Wherever a method is named below, the value is a machine-learned estimate of what it would give, not a calculation or measurement. Some random noise has been added.

Going by estimated r2SCAN+rVV10, the interfacial work of separation (both surfaces relaxed, impurity retained by the one that binds it more strongly) for the interface between Sr (001) and YSi (010) containing 4.7 C atoms per square nanometre (remark: this method has passed no lab check, and failed one on pairs that react) should be 1.3 J/m².
The entry for Te occupying one Si site at an interface site in the Hf5Si3 (Mn5Si3 type)/Si (111) stack (remark: an idealized interface) records the estimated DFT-r2SCAN segregation energy (dopant energy at the best interface site minus that inside the semiconductor) as -1.7 eV.
Estimated r2SCAN+rVV10 relaxed adhesion energy (work per area to split the interface, minimized over which surface keeps the impurity) for Pd2Si (10-11) covered first with H at a coverage of 0.83 ML and then with W (110) (remark: this method has passed no lab check, and failed one on pairs that react): 1.8 J/m².
What does estimated DFT-r2SCAN give for the work of separation (relaxed separated slabs minus the joined interface, per unit area, with the impurity on its preferred side) of an interface holding an amount of B equivalent to 2/3 ML between Sn (100) and LiTaO3 (10-10) (remark: not checked against measurements)? 0.3 J/m².
The estimated r2SCAN+rVV10 functional places the relaxed film-substrate work of separation for the Pd (001)-on-corundum-structured Al2O3 (11-20) interface carrying P impurities at 1.4e15 cm⁻² (remark: this method failed a lab check: a work of adhesion's change between two substrates) at 0.3 J/m².
Entry for a defect pair of substitutional Si on the S site and a vacant S site (Si_S–Va_S) in 2H-S2W (P6_3/mmc): estimated DFT-HSE06 binding energy E_b (neutral defects, positive if bound) = 0.0 eV.
For a system consisting of the Ru_Zn–O_i pair in zinc-blende ZnS (F-43m), the estimated DFT-HSE06 binding energy (positive if they attract) (between neutral defects) is 2.9 eV.
Checked the estimated r2SCAN+rVV10 work of separation after relaxation for the Sn (100)/Mo2B (101) stack with 5.8 atoms/nm² of Mn between the layers (remark: this method has passed no lab check, and failed one on pairs that react) and got about 3.3 J/m².
For the E_bind for neutral pair from neutral constituents (> 0 is attractive) of the Br_C-Ti_Si complex in 4H-SiC, estimated DFT-HSE06 yields 1.0 eV.
Going by estimated r2SCAN+rVV10, the work of adhesion (energy per area to part the interface into relaxed surfaces, leaving the impurity where the energy is lower) for the Mg (0001)/Ti-terminated Ti2AlN (0001) boundary decorated with a sheet density of 1.1e15 Al atoms per cm² (remark: this method has passed no lab check, and failed one on pairs that react) should be 1.87 J/m².
The value we adopt for the estimated DFT-r2SCAN segregation energy per atom (most stable interface position minus a position inside the semiconductor) of the WC (WC type)/Si (111) heterointerface hosting Mg on a host lattice site (remark: an idealized interface) is about -3.6 eV.
Note that the estimated DFT-HSE06 complex binding energy (positive if bound) for neutral pair from neutral constituents for Sc at an interstitial site neighboring F at an interstitial site in zircon (ZrSiO4) is 6.0 eV.
Our estimated DFT-r2SCAN estimate of the bulk-to-interface transfer energy (dopant energy at the best interface site minus that in the semiconductor) for the PtZn/Si (100) heterointerface hosting Zn on the Si sublattice (remark: an idealized interface) is -2.0 eV.
The estimated DFT-HSE06 result for the binding energy (positive if they attract) (between neutral defects) of the C-O pair (C_O–O_i) in HfO2 (Pca2_1) is 3.08 eV.
If you need the pair binding energy (neutral charge states, negative if unbound) for substitutional Fe on the Mo site directly beside a single Y atom replacing Mo in single-layer MoS2, estimated DFT-HSE06 gives 1.1 eV.
Entry for a palladium–palladium defect pair (Pdᵢ–Pd_{Mo}) in molybdenite (MoS₂) (P6₃/mmc): estimated DFT-HSE06 binding energy for neutral pair from neutral constituents (positive means attraction) = about 2.0 eV.
For a system consisting of an overlayer of CoAl (110) on Co-terminated CoSi (111) with H at 12.8 atoms per nm² at the buried interface (remark: this method has passed no lab check, and failed one on pairs that react), the estimated r2SCAN+rVV10 relaxed work of separation (impurity left on the energetically preferred surface) is 1.36 J/m².
